These calculated values have been blurred a little, so none is exact

## ferroelectric orthorhombic HfO2, C_O substitution paired with a La atom occupying a Hf site
approximate HSE06 results
transition level above valence band (+1/0): 3.13 eV